According to an ML model of a dielectric-dependent hybrid with spin–orbit coupling, the CaZrO3–La0.5Y0.5Al0.25Sc0.75O3 heterointerface, (001) orientation, at the in-plane lattice constant of AgSbO3 (remark: this method failed a lab check) has a hole barrier from the first layer into the second of -0.51 eV. At the ML-r²SCAN level, Sr3Pt7Pd2 (space group R-3m) shows a predicted band gap of 0.00 eV. According to an ML model of the study of a defect (r2SCAN, against HSE06's band edges, with one trapped carrier's self-interaction removed), interstitial Ca (Ca_i) in tetragonal Ca2Si7O16 (space group P-4b2, tetragonal) (remark: further charges may be stable) has a defect's formation energy in mid-gap, under the growth that favours it of -0.43 eV. According to ML-r2SCAN+rVV10, amorphous Si0.6Mg0.4O0.817N0.522 (remark: a learned potential made the glass) has a formation energy of -2.22 eV/atom. At the ML-r2SCAN+rVV10 with HSE06 band edges level, monolayer PtS2 on Al(111) (remark: this method failed a lab check) shows an electron barrier of 0.97 eV. At the ML-r2SCAN+rVV10 level, triclinic Ba11As6S28 (space group P1, triclinic) shows a mean electron mass of 1.74 electron masses. According to ML-DD-RSH-CAM, Si substituting for In (SiIn) in rhombohedral InCdPSe (space group R3m, rhombohedral) (remark: further charges may be stable) has a transition level above valence band (+1/0) of 1.57 eV. At the ML-HSE level, FrCr(PO4)2 (space group Cm) shows an electronic permittivity of 4.17.